Properties predicted by machine learning for possibly hypothetical materials (not simulated directly).

ML-r2SCAN+rVV10 with HSE06 band edges predicts that the 1L WSSe (Se side down)/Nb2CS2 interface (remark: this method failed a lab check) has a ΦBn of 2.0 eV. ML-r2SCAN+U and HSE06 gives tetragonal Tc2TiMg3Ba3O12 (I-4) a static k value of 19.